Surrogate-model predictions

compound & functional & remark & work of separation [J m-2] \\
\hline
BeS (110) grown on ferroelectric orthorhombic ZrO$_2$ (100) & ML-predicted r2SCAN+rVV10 & - & 0.92 \\
I41/amd YSi2(001) on Fd-3m MgAl2O4(100) & ML-predicted r2SCAN+rVV10 & this method failed a lab check: work of separation & 1.73 \\
Nb$_5$Se$_4$ (100) grown on Mn$_5$Ge$_3$ (10$\bar{1}$0) & ML-predicted r2SCAN+rVV10 & - & 1.11 \\
MoN (10$\bar{1}$1) grown on Pt (110) & ML-predicted r2SCAN+rVV10 & - & 4.07 \\
Ni (111) on a VSi$_2$ (0001) (C40 type) substrate & ML-predicted r2SCAN+rVV10 & this method has passed no lab check, and failed one on pairs that react & 4.71 \\
CuGaTe$_2$ (110) grown on LiAlGe (110) & ML-predicted r2SCAN+rVV10 & - & 1.39 \\
LaZn$_5$ (11$\bar{2}$1) grown on W$_5$Si$_3$ (100) & ML-predicted r2SCAN+rVV10 & - & 2.54 \\
Au (110) grown on CuAl$_2$ (101) & ML-predicted r2SCAN+rVV10 & - & 2.78 \\
F-43m InSb(110) on Fddd Sc2S3(001) & ML-predicted r2SCAN+rVV10 & - & 0.37 \\
P6/mmm LaZn5(10-10) on P2/c GdTaO4(001) & ML-predicted r2SCAN+rVV10 & this method failed a lab check: work of separation & 1.48 \\
Pt$_2$Si (100) grown on orthorhombic SrZrO$_3$ (001) & ML-predicted r2SCAN+rVV10 & this method failed a lab check: work of separation & 1.37 \\
Fm-3m Cu(110) on P21/m Ir4Si5(001) & ML-predicted r2SCAN+rVV10 & - & 3.42 \\